Estimates for ideal, clean interfaces

[ML-estimated r2SCAN+rVV10] cubic ZrB12(100)/hexagonal MnAs(10-10): work of separation per unit area = 1.9 J/m2
[ML-estimated r2SCAN+rVV10] cubic YPt3(110)/hexagonal Zr(0001): work of separation per unit area = 5.6 J/m2
[ML-estimated r2SCAN+rVV10] rhombohedral SrSn2As2(0001)/tetragonal TiSb2(110): work of separation per unit area = 0.8 J/m2
[ML-estimated r2SCAN+rVV10] CsCl-type YbIn(110)/cubic CoSi(110): work of separation per unit area = 2.4 J/m2
[ML-estimated r2SCAN+rVV10] Pm-3m PrCd(100) on P63/mmc MoS2(0001) (remark: this method failed a lab check: work of separation): work of separation per unit area = 1.5 J/m2
[ML-estimated r2SCAN+rVV10] tetragonal Sr2TiO4(001)/orthorhombic BaCu2Se2(100): work of separation per unit area = 1.1 J/m2
[ML-estimated r2SCAN+rVV10] hexagonal Pt2Si3(0001)/orthorhombic Nb3B4(001): work of separation per unit area = 4.3 J/m2
[ML-estimated r2SCAN+rVV10] cubic KZnF3(100)/tetragonal Rb2CaH4(001): work of separation per unit area = 0.6 J/m2
[ML-estimated r2SCAN+rVV10] tetragonal ZnGa2S4(100)/tetragonal AgYTe2(001): work of separation per unit area = 0.3 J/m2
[ML-estimated r2SCAN+rVV10] cubic LaPt2(111)/trigonal CaMg2Sb2(0001) (remark: this method failed a lab check: work of separation): work of separation per unit area = 1.6 J/m2
[ML-estimated r2SCAN+rVV10] Immm V3B4(001) on Ibam SiSe2(010) (remark: this method failed a lab check: work of separation): work of separation per unit area = 2.5 J/m2
[ML-estimated r2SCAN+rVV10] hexagonal MgB2(10-11)/TiO2(110) [P4_2/mnm] (remark: this method failed a lab check: work of separation): work of separation per unit area = 1.5 J/m2
[ML-estimated r2SCAN+rVV10] Zn(0001)/VB(111) (CrB structure) interface (remark: this method has passed no lab check, and failed one on pairs that react): interface separation energy = 2.5 J/m2
[ML-estimated r2SCAN+rVV10] Cr(110)/Sr-ended SrSnO3(010) (orthorhombic perovskite structure) interface (remark: this method failed a lab check: a work of adhesion's change between two substrates): interface separation energy = 1.4 J/m2
[ML-estimated r2SCAN+rVV10] Cu(111) on KTaO3(110) (cubic perovskite structure) (remark: this method failed a lab check: a work of adhesion's change between two substrates): interface separation energy = 0.9 J/m2
[ML-estimated r2SCAN+rVV10] zircon-type CaCrO4(100)/orthorhombic MgSiN2(100): work of separation per unit area = 1.2 J/m2
[ML-estimated r2SCAN+rVV10] orthorhombic Zr3AlN(010)/cubic TaN(100): work of separation per unit area = 3.3 J/m2
[ML-estimated r2SCAN+rVV10] tetragonal CuAu(110)/cubic CdTe(110) (remark: this method failed a lab check: work of separation): work of separation per unit area = 1 J/m2
[ML-estimated r2SCAN+rVV10] La(111)/Mg-ended MgB2(0001) (aluminium diboride structure) interface (remark: this method has passed no lab check, and failed one on pairs that react): interface separation energy = 1.8 J/m2
[ML-estimated r2SCAN+rVV10] tetragonal TiAl(110)/rhombohedral RbSmSe2(10-14) (remark: this method failed a lab check: work of separation): work of separation per unit area = 1 J/m2
[ML-estimated r2SCAN+rVV10] InSe(0001) [P6_3/mmc]/rhombohedral KDyS2(0001): work of separation per unit area = 0.2 J/m2
[ML-estimated r2SCAN+rVV10] I4/m Nb5Se4(100) on Immm Ti3B4(001): work of separation per unit area = 1.7 J/m2
[ML-estimated r2SCAN+rVV10] Pm-3m TiRu(111) on Im-3m K(100): work of separation per unit area = 1.3 J/m2
[ML-estimated r2SCAN+rVV10] Fd-3m YIr2(111) on R-3m Pt2Te3(0001): work of separation per unit area = 2 J/m2
[ML-estimated r2SCAN+rVV10] hexagonal LaCu2(10-11)/orthorhombic NiGe(001): work of separation per unit area = 2.5 J/m2
[ML-estimated r2SCAN+rVV10] spinel ZnAl2S4(110)/scheelite-type HfGeO4(001): work of separation per unit area = 0.6 J/m2
[ML-estimated r2SCAN+rVV10] CuPd(110)/MoC(10−11) (tungsten carbide structure) interface (remark: this method has passed no lab check, and failed one on pairs that react): interface separation energy = 3.5 J/m2
[ML-estimated r2SCAN+rVV10] Pt(001) on HfSi(111) (FeB structure) (remark: this method has passed no lab check, and failed one on pairs that react): interface separation energy = 5.1 J/m2
[ML-estimated r2SCAN+rVV10] tetragonal Mo5Si3(100)/tetragonal HgI2(001) (remark: this method failed a lab check: work of separation): work of separation per unit area = 1.5 J/m2
[ML-estimated r2SCAN+rVV10] Os(0001) on Al2SiO5(001) (andalusite structure) (remark: this method failed a lab check: a work of adhesion's change between two substrates): interface separation energy = 1.2 J/m2
[ML-estimated r2SCAN+rVV10] monoclinic Hf2Te(001)/orthorhombic TiGe2(111): work of separation per unit area = 1.3 J/m2
[ML-estimated r2SCAN+rVV10] trigonal HfTe2(0001)/Cu3Au-type PaIr3(110): work of separation per unit area = 1.7 J/m2